Surrogate-model predictions

formula  theory  remark  work of separation [J/m2]
fcc Cu(100) on top of tetragonal RbAlF4(111)  surrogate r2SCAN+rVV10  this method failed a lab check: work of separation  0.4
Pm-3m TiRe(100) on R-3m NaInS2(10-14)  surrogate r2SCAN+rVV10  this method failed a lab check: work of separation  2.2
cubic Ti2C(100) on top of orthorhombic Rh2S3(100)  surrogate r2SCAN+rVV10  this method failed a lab check: work of separation  3.5
δ-Ni2Si(101) on top of tetragonal Ba4As2O(110)  surrogate r2SCAN+rVV10  this method failed a lab check: work of separation  1.2
rutile IrO2(100) on top of cubic SrN2O6(110)  surrogate r2SCAN+rVV10  this method failed a lab check: work of separation  1.1
orthorhombic Cu2SnTe3(010) on top of tetragonal AlInAs2(112) [zincblende (110)]  surrogate r2SCAN+rVV10  this method failed a lab check: work of separation  1.1
tetragonal SrNb4O6(001) on top of hexagonal NbN(10-12)  surrogate r2SCAN+rVV10  -  2.6
orthorhombic Y3Ge4(001) on top of tetragonal TiAlN2(001) [rock salt (100)]  surrogate r2SCAN+rVV10  -  1.5
η′-Cu6Sn5(100) on top of tetragonal La2Pd2O5(111)  surrogate r2SCAN+rVV10  this method failed a lab check: work of separation  1.7
cubic CdF2(110) on top of double perovskite Ca3WO6(001)  surrogate r2SCAN+rVV10  -  1.5
tetragonal V3B2(110) on top of C15 ScNi2(111)  surrogate r2SCAN+rVV10  -  5.1
cubic SrS(100) on top of rhombohedral RbSmS2(0001)  surrogate r2SCAN+rVV10  -  0.2